Surrogate-model predictions

{"formula": "CdTe (cadmium telluride)", "sg": "F-43m, cubic", "case": "migration of the zirconium interstitial, zinc-blende, q=0", "xc": "ML-r2SCAN", "migration barrier [eV]": 1.01}
{"formula": "InGaAs2", "sg": "P-4m2", "case": "W migration by the interstitial mechanism, ordered zinc-blende, charge 0", "xc": "estimated r2SCAN", "migration barrier [eV]": 0.75}
{"formula": "SiO2", "sg": "P3221", "case": "Br migration by the interstitial mechanism, α-quartz, charge -1", "xc": "ML-predicted r2SCAN", "migration barrier [eV]": 0.24}
{"formula": "GaSb (gallium antimonide)", "sg": "F-43m, cubic", "case": "vacancy-assisted diffusion of substitutional rhenium on gallium sites, zinc-blende, q=0", "xc": "ML-estimated HSE06", "migration barrier [eV]": 1.8}
{"formula": "ZrO2 (zirconia)", "sg": "P42/nmc, tetragonal", "case": "migration of the iron interstitial, tetragonal, q=+2", "xc": "ML-predicted r2SCAN", "migration barrier [eV]": 2.25}
{"formula": "Y2O3 (yttrium oxide)", "sg": "Ia-3, cubic", "case": "migration of the fluorine interstitial, bixbyite, q=+1", "xc": "ML-estimated r2SCAN", "migration barrier [eV]": 1.91}
{"formula": "La2O3 (lanthanum oxide)", "sg": "P-3m1, trigonal", "case": "migration of the tantalum interstitial, hexagonal, q=+5", "xc": "ML-r2SCAN", "migration barrier [eV]": 1.79}
{"formula": "BAs (boron arsenide)", "sg": "F-43m, cubic", "case": "migration of the ruthenium interstitial, zinc-blende, q=0", "xc": "ML-HSE06", "migration barrier [eV]": 1.79}